compound; space group; system; theory; hydrogen adsorption energy calculated with the r²SCAN functional [eV]
Ti3CrSc2; Cmmm; (001) surface; ML-r2SCAN meta-GGA; -1.17